formula, symmetry, system, method, remark, result
a-P5Te41Se54 (at.%), -, -, ML-r2SCAN with HSE06's shift, a learned potential made the glass; this method failed a lab check, predicted Tauc band gap 0.8 eV
Mg(0001) [P6_3/mmc] deposited on Bi2OS2(001) [P4/nmm], -, -, ML-r2SCAN+rVV10 with HSE06 band edges, this method failed a lab check, n-type barrier height -0.5 eV
Sc2Mg3SrSi2O10F2, P-1, -, ML-r²SCAN, -, G 67 GPa
Ca-Fe-Ga compound CaFe2Ga, C2/m, (0 1 1) slab, ML-r²SCAN, -, workfunction 3.1 eV